Values estimated by a neural network for real and hypothetical materials (not first-principles results):

O5SbV in Pnma was studied in ML-r2SCAN+U, where its electron effective mass m* equals 1.4 m_0. Within ML-r2SCAN+rVV10, GaLaSe2 in Pm is found to have an electron effective mass m* of 0.5 m_0. Br5CsPb2 in I4/mcm was studied in ML-r2SCAN+rVV10, where its electron effective mass m* equals 0.6 m_0. LiS2Y in P2/m was studied in ML-DFT (r2SCAN), where its electron effective mass m* equals 0.5 m_0. Within ML-r2SCAN+U, YMg30CoO32 in P4/mmm is found to have an electron effective mass m* of 1.9 m_0. C10H10N4O8U in P-1 was studied in ML-r2SCAN+rVV10, where its electron effective mass m* equals 34 m_0. Ba4BSbO8 in Cmmm was studied in ML-DFT (r2SCAN), where its electron effective mass m* equals 0.6 m_0. Within ML-r2SCAN+rVV10, As3Cd3Mg3P in P42/nmc is found to have an electron effective mass m* of 0.11 m_0. Li3CuS2 in Ibam was studied in ML-DFT (r2SCAN), where its electron effective mass m* equals 0.5 m_0. Within ML-DFT (r2SCAN), GdK2O8RbTa2 in I-4 is found to have an electron effective mass m* of 0.7 m_0. Within ML-r2SCAN+U+rVV10, CoPO3F·2H2O in P-1 is found to have an electron effective mass m* of 35 m_0. calcium metaantimonate in P-31m was studied in ML-DFT (r2SCAN), where its electron effective mass m* equals 0.4 m_0.